Machine-learning estimates, not calculations

monoclinic hafnium oxide, complex of Ti at the Hf position and a vanadium interstitial by estimated DFT-HSE06 (remark: shallow levels aren't counted) => (+1/0) donor level above the valence band 3.55 eV
β-gallium oxide (space group C2/m), complex of Ti at the Ga position and Ti at the Ga position by ML-predicted DFT-HSE06 (remark: shallow levels aren't counted) => (+2/+1) double donor level above the valence band 3.11 eV
hexagonal La2O3 (space group P-3m1), Ge on La's site next to Mg on La's site by ML-estimated DFT-HSE06 => pairing energy ($\mathrm{Ge_{La}}^{-1}$ + $\mathrm{Mg_{La}}^{-1}$ -> ($\mathrm{Ge_{La}}$–$\mathrm{Mg_{La}}$)$^{-2}$, energy cost of separating the pair) 0.15 eV
4H-silicon carbide, complex of F at the Si position and a vacant Si site by ML-DFT-HSE06 (remark: shallow levels aren't counted) => (-1/-2) double acceptor level above the valence band 2.48 eV
wurtzite aluminum nitride (space group P6$_{3}$mc), complex of Ag at the Al position and C at the Al position by ML-estimated DFT-HSE06 => pairing energy ($\mathrm{Ag_{Al}}^{-2}$ + $\mathrm{C_{Al}}^{-1}$ -> ($\mathrm{Ag_{Al}}$–$\mathrm{C_{Al}}$)$^{-3}$, energy cost of separating the pair) 0 eV
sapphire (alumina), complex of Li at the Al position and Zn at the Al position by ML-DFT-HSE06 => pairing energy ($\mathrm{Li_{Al}}^{-1}$ + $\mathrm{Zn_{Al}}^{-1}$ -> ($\mathrm{Li_{Al}}$–$\mathrm{Zn_{Al}}$)$^{-2}$, energy cost of separating the pair) -0.07 eV
IGZO (space group P2/m), complex of Se at the O position and Sr at the Ga position, compositionally ordered alloy by ML-predicted DFT-HSE06 => pairing energy ($\mathrm{Se_{O}}^{+3}$ + $\mathrm{Sr_{Ga}}^{+1}$ -> ($\mathrm{Se_{O}}$–$\mathrm{Sr_{Ga}}$)$^{+4}$, energy cost of separating the pair) 2.33 eV
zincblende gallium arsenide (space group F$\bar{4}$3m), complex of an As antisite on the Ga site and Hf at the Ga position by ML-DFT-HSE06 => pairing energy ($\mathrm{As_{Ga}}^{+2}$ + $\mathrm{Hf_{Ga}}^{+1}$ -> ($\mathrm{As_{Ga}}$–$\mathrm{Hf_{Ga}}$)$^{+3}$, energy cost of separating the pair) -0.55 eV